Source of all values: a machine-learned model estimating the named method's output, not calculations or measurements. Some random noise has been added.

The ML-hybrid DFT (HSE06) functional places the pair binding energy (isolated defects minus complex) for neutral pair from neutral constituents for the Li$_{\mathrm{i}}$–Hf$_{\mathrm{Ga}}$ center in IGZO (InGaZnO$_4$) (P2/m, ordered alloy) at 0.3 eV.
Within ML-DFT (r2SCAN), the relaxed separation energy per unit area for an overlayer of NiAl(110) on Ta2C(01-11) (anti-CdI2 structure) with 1.4e15 F atoms per square centimetre at the buried interface (remark: not checked against measurements) comes to about 0.6 J m⁻².
Using ML-hybrid DFT (HSE06), we find that the binding energy of the complex (neutral pair from neutral constituents, > 0 is attractive) for Sn on Si's site next to interstitial Nb in diamond cubic Si (Fd-3m) is 0.52 eV.
The relaxed separation energy per unit area that ML-r2SCAN+rVV10 assigns to the Cu(111)/HfGeO4(001) (scheelite structure) junction incorporating 1/2 ML of Cl (remark: this method failed a lab check: a work of adhesion's change between two substrates) is 0.2 J m⁻².
For the binding energy (positive if they attract) (between neutral defects) for the Li-Cr pair (Li<sub>i</sub>–Cr<sub>Ge</sub>) in zinc blende SiGe (ordered alloy), the ML-hybrid DFT (HSE06) value is 1.54 eV.
Modelling the Nb_Mg–Bi_O pair in rocksalt magnesium oxide with ML-hybrid DFT (HSE06), one finds that the binding energy (positive if they attract) (between neutral defects) is 5.5 eV.
The entry for Cu on Al's site next to La on Al's site in theta-Al2O3 (C2/m) records the ML-hybrid DFT (HSE06) binding energy (positive if they attract) (between neutral defects) as 0.6 eV.
If ML-hybrid DFT (HSE06) is used for the defect in diamond-cubic Ge (Fd-3m) made by adding interstitial Nb to the dopant-decorated vacancy MgV, the resulting capture energy (drop in energy on adding one neutral interstitial to the neutral cluster) is 2.4 eV.
This section concerns one In atom in place of a host Si atom at the interface between CaAl2 and Si(111) (remark: an idealized interface), whose interfacial segregation energy in ML-DFT (r2SCAN) is about -1.98 eV.
According to ML-DFT (r2SCAN), the segregation energy for one Mo atom in an interstitial position at the buried interface of YSi-covered SiGe(110) (remark: an idealized interface) equals -1.50 eV.
ML-hybrid DFT (HSE06) | an interstitial vanadium atom complexed with Zr incorporated on the Ce sublattice in ceria (ceric oxide) (No. 225) | binding energy Eb (positive = bound) for neutral defects | about 1.6 eV
According to ML-DFT (r2SCAN), the work of separation for a layer of Ir(001) on a substrate of Y2O3(110) (bixbyite structure) with C impurities at 2.5e14 cm⁻² sandwiched between them (remark: not checked against measurements) equals 1.4 J m⁻².
The ML-hybrid DFT (HSE06) prediction for the binding energy (positive if they attract) (between neutral defects) of H_i–Ru_i in cubic In2O3 is about 0.36 eV.
Within the ML-DFT (r2SCAN) approximation, the interface segregation energy for the WGe2/Si(111) heterointerface hosting an interstitial Cl atom (remark: an idealized interface) takes the value -3.7 eV.
